Estimated by a model fitted to DFT

Compound & Theory & Work of separation [J/m2] \\
\hline
I41/a BaWO4(001) on C2/c NdB3O6(10-1) & ML-predicted r2SCAN+rVV10 & 0.85 \\